Estimated by a model fitted to DFT

At the estimated r²SCAN+rVV10 level, CdO(100) (Fm-3m) with a Hf₂Ge(211) (I4/mcm) overlayer (remark: this method failed a lab check: work of separation) shows a work of separation of 2.57 J/m².

At the estimated r²SCAN+rVV10 level, Nb₂GaC(10-10) (P6₃/mmc) with a MoB₂(10-11) (R-3m) overlayer shows a work of separation of 3.12 J/m².

At the estimated r²SCAN+rVV10 level, RbH(110) (Fm-3m) with a TiAl(110) (P4/mmm) overlayer (remark: this method failed a lab check: work of separation) shows a work of separation of 0.89 J/m².

At the estimated r²SCAN+rVV10 level, Ag₂MoO₄(110) (Fd-3m) with a NbB(010) (Cmcm) overlayer (remark: this method failed a lab check: work of separation) shows a work of separation of 3.14 J/m².

At the estimated r²SCAN+rVV10 level, P63/mmc Sr(10-11) on Pna21 MgSiN2(100) (remark: this method failed a lab check: work of separation) shows a work of separation of 1.68 J/m².

At the estimated r²SCAN+rVV10 level, YNi₂(111) (Fd-3m) with an Y₅Ge₃(0001) (P6₃/mcm) overlayer shows a work of separation of 3.26 J/m².

At the estimated r²SCAN+rVV10 level, MgF₂(110) (P4₂/mnm) with a Cr₂AlC(0001) (P6₃/mmc) overlayer (remark: this method failed a lab check: work of separation) shows a work of separation of 0.71 J/m².

At the estimated r²SCAN+rVV10 level, Rh(111) (Fm-3m) with a ZrB₂(10-11) (P6/mmm) overlayer shows a work of separation of 5.04 J/m².

At the estimated r²SCAN+rVV10 level, La₂BiO₂(101) (I4/mmm) with a TiN(100) (Fm-3m) overlayer shows a work of separation of 0.78 J/m².

At the estimated r²SCAN+rVV10 level, CuCl(111)A (F-43m) with an YSi(010) (Cmcm) overlayer (remark: this method failed a lab check: work of separation) shows a work of separation of 1.75 J/m².

At the estimated r²SCAN+rVV10 level, Ir(111) on TaSi2(10−11) (C40 structure) (remark: this method has passed no lab check, and failed one on pairs that react) shows a work of separation of 4.57 J/m².

According to estimated r²SCAN+rVV10, TiTc(110) (Pm-3m) with a Hf₅Si₃(10-10) (P6₃/mcm) overlayer has a work of separation of 5.1 J/m².

According to estimated r²SCAN+rVV10, K₂PtCl₄(201) (P4/mmm) with an Ag₂ZnSiO₄(010) (Pc) overlayer has a work of separation of 0.49 J/m².

At the estimated r²SCAN+rVV10 level, GeO₂(10-10) (P3₁21) with a SrPd₂(111) (Fd-3m) overlayer (remark: this method failed a lab check: work of separation) shows a work of separation of 2.73 J/m².

According to estimated r²SCAN+rVV10, SnO₂(100) (P4₂/mnm) with a Zr₅Si₃(10-10) (P6₃/mcm) overlayer (remark: this method failed a lab check: work of separation) has a work of separation of 5.15 J/m².

According to estimated r²SCAN+rVV10, Ni₅Ge₃(110) (C2) with a NbSe₃(10-1) (P2₁/m) overlayer has a work of separation of 1.03 J/m².

According to estimated r²SCAN+rVV10, MgB₂(10-11) (P6/mmm) with a TaC(100) (Fm-3m) overlayer has a work of separation of 2.06 J/m².

According to estimated r²SCAN+rVV10, As₂Te₃(100) (C2/m) with a CuTe(001) (Pmmn) overlayer (remark: this method failed a lab check: work of separation) has a work of separation of 0.28 J/m².

At the estimated r²SCAN+rVV10 level, Fd-3m PrPt2(100) on P4/nmm LiOH(001) (remark: this method failed a lab check: work of separation) shows a work of separation of 0.89 J/m².

According to estimated r²SCAN+rVV10, Mg(0001) (P6₃/mmc) with a TaB(111) (Cmcm) overlayer has a work of separation of 2.44 J/m².

According to estimated r²SCAN+rVV10, Cu₃Sn(001) (Pmmn) with a SrNbO₃(010) (Pnma) overlayer has a work of separation of 1.36 J/m².

According to estimated r²SCAN+rVV10, P-3m1 PtTe2(0001) on I4/mmm KAgO(110) (remark: this method failed a lab check: work of separation) has a work of separation of 0.36 J/m².

According to estimated r²SCAN+rVV10, Ga₂AsP(112) (P-4m2) [zincblende (110)] with a TaMoN(001) (P4/nmm) overlayer (remark: this method failed a lab check: work of separation) has a work of separation of 1.17 J/m².

According to estimated r²SCAN+rVV10, P-4m2 InGaAs2(001) [zincblende (100)] on F-43m CdSe(110) has a work of separation of 0.58 J/m².

At the estimated r²SCAN+rVV10 level, Nb₃Pt(111) (Pm-3n) with a TiTe₂(0001) (P-3m1) overlayer shows a work of separation of 2.18 J/m².

According to estimated r²SCAN+rVV10, LiCoO₂(10-14) (R-3m) with a BaSiO₃(001) (P2₁2₁2₁) overlayer has a work of separation of 0.99 J/m².

According to estimated r²SCAN+rVV10, ThSe₂(100) (Pnma) with a Cu(110) (Fm-3m) overlayer (remark: this method failed a lab check: work of separation) has a work of separation of 1.03 J/m².

At the estimated r²SCAN+rVV10 level, Pbam Y4C5(100) on Pnma Nb2C(011) shows a work of separation of 1.77 J/m².

At the estimated r²SCAN+rVV10 level, CsS(010) (Immm) with a Pt(111) (Fm-3m) overlayer (remark: this method failed a lab check: work of separation) shows a work of separation of 1.4 J/m².

At the estimated r²SCAN+rVV10 level, Sc(0001) bonded to MgB₂(10−11) (remark: this method has passed no lab check, and failed one on pairs that react) shows a work of separation of 3.58 J/m².

According to estimated r²SCAN+rVV10, CuMnAs(001) (P4/nmm) with a Sb₂Te(0001) (P-3m1) overlayer has a work of separation of 1.42 J/m².

At the estimated r²SCAN+rVV10 level, Rb₂O(111) (Fm-3m) with a BaSiO₃(001) (P2₁2₁2₁) overlayer shows a work of separation of 0.39 J/m².